Estimates, from a fitted model

# ML-estimated band gap [electron volts]; ML-estimated linear thermal expansion coefficient [10⁻⁶ K⁻¹]; ML-estimated dielectric constant
Ba2AgP3 is 0.97 13.4 17
Li₄CuP₂ is 1.49 20.9 13
F4̄3m Cd₀.₈₈Zn₀.₁₂Te is 1.59 5.6 10
Na₃Se₀.₉Te₀.₁H is 3.20 34.6 11
Cs2SnBr3Cl3 is 3.52 39.9 6.7
In0.1Ga0.9P is 2.24 5.1 11
CaS₀.₇Se₀.₃O₄ is 6.08 14.1 7.9
Ba₉In₂Te₃As₄S₁₅ is 1.95 14.8 13
Gd₀.₉₇Eu₀.₀₃H₃O₃ is 5.71 15.1 13
Ba₂HfS₂Te₂ is 1.01 14.1 23
Cu2GeSe2.8S0.2 is 0.98 9.6 15
GdC₂H₆TeBr₃ is 2.33 24.0 6.3
P2₁/c Te₀.₉₉₅Gd₀.₀₀₅O₃ is 3.13 8.3 14
Tl2InGaSe3.95Te0.05 is 1.56 9.2 23
Fm3̄m CaS₀.₉₈Se₀.₀₂ is 4.49 13.7 10
Rb0.4K1.6MgSn3S8 is 2.41 18.0 10
AgPbPS₄ is 2.25 15.4 25
EuHO₂ is 3.69 10.9 13
Sb₂Pb₃S₈ is 1.48 17.5 62
Na2CdSnSe4 is 2.08 19.4 12
Tl₃S₃P is 2.02 23.7 24
KLiV₂O₆ is 2.91 21.8 10
Cd0.5Hg0.5Te is 0.38 4.2 15
Nb₃KVCl₁₁ is 1.19 21.1 6.6